Provenance: each value below was estimated by a machine-learned model emulating the named method, and none was calculated or measured. Some random noise has been added.

The best-site segregation energy (interface minus semiconductor interior) obtained with ML-predicted r2SCAN for a single Sc interstitial placed at the ZrSi2 (C49)-on-Ge(001) interface (remark: an idealized interface) is -1.9 eV.
Here the interface segregation energy (lowest-energy interface site minus semiconductor bulk site) for Na at an interstitial site placed at the Ti-on-Si(110) interface (remark: an idealized interface) is given by ML-predicted r2SCAN as about -2.2 eV.
Q: What is the ML-predicted r2SCAN best-site segregation energy for interstitial N at the interface between LaGe (relaxed from COD 7222537) and Si(111) (remark: an idealized interface)? A: -2.1 eV.
Our ML-predicted r2SCAN estimate of the minimum segregation energy (interface minus semiconductor interior, at the most favourable site) for P on a host lattice site at the WGe2/Si(001) interface (remark: an idealized interface) is about -0.7 eV.
With ML-predicted r2SCAN, the segregation energy (dopant energy at the best interface site minus that inside the semiconductor) for Mg on the Si sublattice in the interfacial region of LaGe (relaxed from COD 7222537)/Si(111) (remark: an idealized interface) is -2.62 eV.
Going by ML-predicted r2SCAN, the bulk-to-interface segregation energy for Cr3Si (A15) on Si(001) with Bi on the Si sublattice at the interface (remark: an idealized interface) should be about -0.82 eV.
[ML-predicted r2SCAN] The interfacial segregation energy (energy at the preferred interface site, taking the semiconductor interior as zero) for Bi occupying one Si site at the interface that Si(111) forms with Pd2Ge (Fe2P type) (remark: an idealized interface) is about -0.71 eV.
Here the segregation energy (negative when the best interface site is more stable than a site inside the semiconductor) for a single Al atom replacing Si at the plane of contact between Cr3Si and Si(001) (remark: an idealized interface) is given by ML-predicted r2SCAN as about -1.3 eV.
The ML-predicted r2SCAN prediction for the segregation energy per atom (most stable interface position minus a position inside the semiconductor) of an interstitial Ru atom at the buried interface of Cr3Si-covered Si(001) (remark: an idealized interface) is -2.72 eV.
Estimated segregation energy per dopant atom for a single F interstitial at the buried interface of Ca-covered SiGe(001) (remark: an idealized interface) (ML-predicted r2SCAN): -3.83 eV.
System: substitutional P where Mo3Ge meets Si(111) (remark: an idealized interface); functional: ML-predicted r2SCAN; segregation energy per atom (most stable interface position minus a position inside the semiconductor): -0.86 eV.
Our ML-predicted r2SCAN estimate of the best-site segregation energy for an interstitial Li atom sitting between the TaRu (relaxed from COD 1523017) film and the Ge(001) surface (remark: an idealized interface) is about -0.8 eV.
